Neither calculated nor measured, every value below is a machine-learned model's estimate of what the named method would find. Some random noise has been added.

This section concerns amorphous Hf0.9Si0.1O1.45N0.36 on SiGe(001) with Ta at an interstitial site at the interface (remark: an idealized interface; a learned potential made the glass), whose best-site segregation energy (interface minus semiconductor interior) in ML-predicted r2SCAN is -3.72 eV.
The minimum segregation energy (interface minus semiconductor interior, at the most favourable site) for the Er3Si5/Ge(110) heterointerface hosting Cl at an interstitial site (remark: an idealized interface), according to ML-predicted r2SCAN, is -5.0 eV.
Checked the ML-predicted r2SCAN solute segregation energy (energy with the dopant at its preferred interface site less that with it in the semiconductor) for interstitial Pd at the buried interface of TiCu2Al-covered Si(110) (remark: an idealized interface) and got -1.8 eV.
The ML-predicted r2SCAN segregation energy per dopant atom for interstitial S at the interface of Zr2Si on SiGe(110) (remark: an idealized interface) is about -2.8 eV.
Checked the ML-predicted r2SCAN segregation energy (best interface site versus semiconductor bulk, negative values favour pile-up) for one Al atom in place of a host Si atom at the buried interface of Hf5Si3-covered Si(111) (remark: an idealized interface) and got about -1.00 eV.
Within ML-predicted r2SCAN, the segregation energy (energy change on moving the dopant from inside the semiconductor to its most stable interface site) for the YSi (CrB type)/Ge(001) heterointerface hosting P substituting for Ge (remark: an idealized interface) comes to about -2.0 eV.
The ML-predicted r2SCAN prediction for the interface segregation energy (lowest-energy interface site minus semiconductor bulk site) of an interstitial Zr atom sitting between the VGe2 (CrSi2 type) film and the Si(111) surface (remark: an idealized interface) is about -2.4 eV.
The ML-predicted r2SCAN bulk-to-interface segregation energy for interstitial Au located at the Si(001)/amorphous Nb2O5 boundary (remark: an idealized interface; a learned potential made the glass) is -2.92 eV.
Note that the ML-predicted r2SCAN dopant segregation energy (best interface site relative to the semiconductor interior, negative if the interface is preferred) for an extra O atom between lattice sites at an interface site in the VSi2 (CrSi2 type)/SiGe(001) stack (remark: an idealized interface) is -0.8 eV.
Our ML-predicted r2SCAN estimate of the interface segregation energy (lowest-energy interface site minus semiconductor bulk site) for a substitutional S atom at an interface site in the C49-TiSi2/Ge(110) stack (remark: an idealized interface) is -2.56 eV.
For an interface between Cr and Ge(001) containing the W_i defect (remark: an idealized interface), the ML-predicted r2SCAN best-site segregation energy (interface minus semiconductor interior) is -4.05 eV.
Entry for B on the Si sublattice at the interface between Ta2Si and Si(001) (remark: an idealized interface): ML-predicted r2SCAN solute segregation energy (energy with the dopant at its preferred interface site less that with it in the semiconductor) = -1.26 eV.
What does ML-predicted r2SCAN give for the bulk-to-interface segregation energy of the S_Si substitutional defect placed at the HfGe-on-Si(110) interface (remark: an idealized interface)? about -3.3 eV.
Property: segregation energy (dopant energy at the best interface site minus that inside the semiconductor); system: the Nb_i defect at the interface between Ru2Si (Co2Si type) and SiGe(001) (remark: an idealized interface); ML-predicted r2SCAN value: about -1.8 eV.
For RhO2 on Ge(111) with the S_Ge substitutional defect at the interface (remark: an idealized interface), the dopant segregation energy expected from ML-predicted r2SCAN is -2.5 eV.
